Machine-learning estimates, not calculations

Q: What does ML-r2SCAN give for diffusing Ta interstitials carrying total charge +2 in rutile SnO2?
A: The migration energy is 1.36 eV.

Q: What does surrogate r2SCAN give for the 0 state of interstitial Au in Si2N2O (orthorhombic)?
A: The migration energy is 0.53 eV.

Q: What does ML-r2SCAN give for the Mn interstitial with charge 0 in SiC (3C)?
A: The migration barrier is 2.38 eV.

Q: What does estimated r2SCAN give for the +1 state of N interstitial in ZrO2 (monoclinic)?
A: The migration enthalpy is 2.26 eV.

Q: What does surrogate HSE06 give for Sc in interstitial configuration [+3] in HfO2 [Pca21] (polar orthorhombic)?
A: The migration barrier is 2.52 eV.

Q: What does estimated r2SCAN give for mobile interstitial Mn with charge +1 in ZnO [P63mc] (wurtzite)?
A: The activation energy for migration is 0.72 eV.